compound, symmetry, system, functional, remark, result
BaYCuSe₃, "Cmcm, no. 63", "vanadium on the yttrium site, defect formation energy minimized over growth conditions", ML-r2SCAN+rVV10 with HSE06 band edges, further charges may be stable, defect formation energy E^f for a mid-gap Fermi level 0.67 eV
Sc₂WO₆, "P4₂/mnm, no. 136", "nitrogen on the oxygen site (NO), defect formation energy minimized over growth conditions", ML-r2SCAN with HSE06 band edges, further charges may be stable, defect formation energy E^f for a mid-gap Fermi level 2.34 eV
zinc metasilicate, "Pnma, no. 62", scandium on the silicon site (ScSi), "an ML model of the study of a defect (r2SCAN, against HSE06's band edges, with one trapped carrier's self-interaction removed)", further charges may be stable, defect formation energy at mid-gap under the most favorable growth conditions 0.41 eV
Cu₂AlBS₄, "I4̄, no. 82", "carbon on the aluminum site (CAl), defect formation energy minimized over growth conditions", ML-r2SCAN with HSE06 band edges, further charges may be stable, defect formation energy E^f for a mid-gap Fermi level 2.80 eV
Li₂CdGeTeSe₃, "Cm, no. 8", "germanium vacancy (VGe), defect formation energy minimized over growth conditions", ML-r2SCAN+rVV10 with HSE06 band edges, further charges may be stable, defect formation energy E^f for a mid-gap Fermi level 2.33 eV
Cd2Si2AsP3, C2, "C on P's site, in the growth that favours it most", ML-r2SCAN with HSE06 band edges, further charges may be stable, defect formation energy E^f for a mid-gap Fermi level 1.91 eV
Cu₂TiS₃, "Cmc2₁, no. 36", "hydrogen at an interstitial site (Hᵢ), defect formation energy minimized over growth conditions", ML-r2SCAN with HSE06 band edges, further charges may be stable, defect formation energy E^f for a mid-gap Fermi level 1.41 eV
SiSeS, "P2₁/c, no. 14", hydrogen at an interstitial site (Hᵢ), "an ML model of the study of a defect (r2SCAN+rVV10, against HSE06's band edges)", further charges may be stable, defect formation energy at mid-gap under the most favorable growth conditions 1.84 eV
Li₃SiSe₄, "P1̄, no. 2", "silicon vacancy (VSi), defect formation energy minimized over growth conditions", ML-r2SCAN+rVV10 with HSE06 band edges, further charges may be stable, defect formation energy E^f for a mid-gap Fermi level 1.38 eV
Cs₃NaSn₄, "Cmcm, no. 63", "cesium vacancy (VCs), defect formation energy minimized over growth conditions", ML-r2SCAN with HSE06 band edges, further charges may be stable, defect formation energy E^f for a mid-gap Fermi level 0.61 eV
KAuPSe₂S, "C2/m, no. 12", "antisite potassium on the sulfur sublattice (KS), defect formation energy minimized over growth conditions", ML-r2SCAN with HSE06 band edges, further charges may be stable, defect formation energy E^f for a mid-gap Fermi level 1.94 eV
TlP₇S₁₈, "Imma, no. 74", "sulfur vacancy (VS), defect formation energy minimized over growth conditions", ML-r2SCAN with HSE06 band edges, further charges may be stable, defect formation energy E^f for a mid-gap Fermi level 0.55 eV
KYSe2, R-3m, "F on Se's site, in the growth that favours it most", ML-r2SCAN+rVV10 with HSE06 band edges, further charges may be stable, defect formation energy E^f for a mid-gap Fermi level -0.01 eV
CdSnAsP, I212121, "Li on Cd's site, in the growth that favours it most", ML-r2SCAN+rVV10 with HSE06 band edges, further charges may be stable, defect formation energy E^f for a mid-gap Fermi level 0.66 eV
thorium titanate, "P3̄1m, no. 162", copper at an interstitial site (Cuᵢ), "an ML model of the study of a defect (r2SCAN, against HSE06's band edges)", further charges may be stable, defect formation energy at mid-gap under the most favorable growth conditions 0.83 eV
Ge₃Si, "Pmma, no. 51", "aluminum on the germanium site (AlGe), defect formation energy minimized over growth conditions", ML-r2SCAN with HSE06 band edges, further charges may be stable, defect formation energy E^f for a mid-gap Fermi level 0.11 eV